{"compound": "SrLi2AlPbBr9", "space_group": "Pnma", "method": "ML-r2SCAN shifted to the HSE06 gap+SOC", "refractive index at long wavelengths": 1.90}
{"compound": "triclinic Na4Li4Gd2TaPO12", "space_group": "#1", "method": "ML-r2SCAN shifted to the HSE06 gap", "refractive index at long wavelengths": 1.76}